| compound | space group | functional | hole effective mass along the c axis [m0] |
|---|---|---|---|
| LaAuOSe2 | P4/nmm | ML-r2SCAN+rVV10 | 7 |
| TiLaLiO4 | P4/nmm, tetragonal | ML-r2SCAN | 11 |
| W2ScRbO8 | P-3m1, trigonal | ML-r2SCAN | 6 |
| Sn2GeS4 | Pnma, orthorhombic | ML-r2SCAN+rVV10 | 1.2 |
| RhCoF6 | R-3, rhombohedral | ML-r2SCAN+U | 6 |
| InCuI4 | I-4, tetragonal | ML-r2SCAN+rVV10 | 1.7 |
| Sc6TeO12 | R-3, rhombohedral | ML-r2SCAN | 5 |
| ScCa6N5 | P6_3/mcm, hexagonal | ML-r2SCAN | 1.3 |
| Be2Eu2GeO7 | P-42_1m, tetragonal | ML-r2SCAN | 16 |
| Cu3Fe3Mn6O16 | P-1, triclinic | ML-r2SCAN+U | 4 |
| HfPtF6 | P2_1/c, monoclinic | ML-r2SCAN | 7 |
| Nb3SeIF6 | P3m1, trigonal | ML-r2SCAN+rVV10 | 10 |
| BiLa3Te6 | Cmc2_1, orthorhombic | ML-r2SCAN+rVV10 | 1.0 |
| Pb3Po2I2 | C2/m, monoclinic | ML-r2SCAN+rVV10 | 0.22 |
| ScKP2Se2S5 | C2, monoclinic | ML-r2SCAN+rVV10 | 3 |
| RbInI2 | R-3m | ML-r2SCAN+rVV10 | 2.8 |
| C7H9CuBrN | C2/c, monoclinic | ML-r2SCAN+rVV10 | 4 |
| Cs2Al7Te17Pb2Au7 | P-421m | ML-r2SCAN+rVV10 | 1.9 |
| La4Cu4O4Se3W | P4mm, tetragonal | ML-r2SCAN | 6 |
| ZnAg5SbO6 | P-31c, trigonal | ML-r2SCAN | 2.1 |
| Ga4CdAs4S | I-4, tetragonal | ML-r2SCAN+rVV10 | 0.7 |
| UK2F8 | Imm2, orthorhombic | ML-r2SCAN | 14 |
| PrSrO4 | P2_1/c, monoclinic | ML-r2SCAN | 4 |
| CsAg2SbF6 | R3, rhombohedral | ML-r2SCAN | 7 |
| Sn4Nb6Ca3O26 | P-62m, hexagonal | ML-r2SCAN | 4 |
| AlAcH6 | R-3m, rhombohedral | ML-r2SCAN | 0.9 |
| MgAgCl3 | P-31m, trigonal | ML-r2SCAN+rVV10 | 3 |
| RhAgO2 | P6_3/mmc, hexagonal | ML-r2SCAN | 3 |
| MoSr2O4 | Pbca, orthorhombic | ML-r2SCAN+U | 6 |
| GaLiI4 | P2_12_12_1, orthorhombic | ML-r2SCAN+rVV10 | 2.9 |
| RbPH4 | Cmcm, orthorhombic | ML-r2SCAN | 0.7 |
| CrMoF7 | C2 | ML-r2SCAN+U | 9 |